formula  symmetry  system  method  result
FeAsP  #19  migration of the As interstitial, ion charge: 3, path: the easiest  ML-HSE06 on a learned potential's paths  migration barrier 0.70 eV
ordered Al<sub>0.875</sub>In<sub>0.125</sub>N  #8  V<sub>In</sub><sup>0</sup> center, μ_In at the In-rich limit  ML-r²SCAN  formation energy 5.99 eV